- LiCa3MnMo3O16 (P-4): ML-r2SCAN hole mass (along c) 15 m_e
- barium selenate (Cmcm): ML-r2SCAN hole density of states mass 7 m_e
- MnSiAs2O6 (P-1): ML-HSE06 electronic polarisability 14 Å³ per formula unit
- LiSmF4 (I41/a): ML-r²SCAN shifted to the HSE06 gap refractive index at 589 nm (across c) 1.5
- Sr6Ba23Bi (Fm-3m): ML-r2SCAN Young's modulus 15 GPa
- K2HoAcO4 (P2/m): ML-HSE06 (remark: 4f levels left out) estimated least direct gap with spin-orbit coupling 4.6 eV
- Pb(TeO3)2 (P21/c): ML-r²SCAN shifted to the HSE06 gap birefringence at long wavelengths 0.10
- DyNiBi (F-43m), N atom occupying a Bi lattice site, optimal growth conditions for forming the defect: ML-r²SCAN with HSE06 band edges (remark: further charges may be stable) formation energy with Fermi level at valence band top (charge -1) 4.9 eV
- Ni2Pd3Ga3 (Immm): ML-r2SCAN formation energy with spin-orbit coupling -0.5 eV/atom
- Ca2IrRuO7 (I41/acd): ML-r2SCAN magnon bandwidth 96 meV
- Mg2Se3 (C2/m): ML-r²SCAN+rVV10 hole density of states mass 1.9 m_e
- MgGe4Te5 (R-3m): ML-r²SCAN+rVV10 and PBEsol+U ionic permittivity 140